Machine-learning estimates, not calculations

Q: What does ML-predicted HSE06 give for a complex of hafnium replacing an aluminum atom and niobium in place of one aluminum atom in alpha-Al2O3 (R-3c) (remark: shallow levels aren't counted)?
A: The transition level above valence band (0/-1) is 6.69 eV.

Q: What does estimated HSE06 give for a complex of the C_i defect and Na on the Si sublattice at nearest-neighbour separation in β-Si3N4 (P63/m) (remark: shallow levels aren't counted)?
A: The ε(-3/-4) above the valence band maximum is 5.42 eV.

Task: estimate the ML-predicted HSE06 result for a single B atom replacing Hf and S on the O sublattice side by side in monoclinic HfO2.
Answer: binding energy for B_Hf(-1) + S_O(+6) → B_Hf–S_O(+5) 5.04 eV

Q: What does surrogate HSE06 give for a nearest-neighbor pair of Li replacing an Y atom and As substituting for Y in cubic Y2O3 (Ia-3) (remark: shallow levels aren't counted)?
A: The transition level below conduction band (+1/0) is 4.6 eV.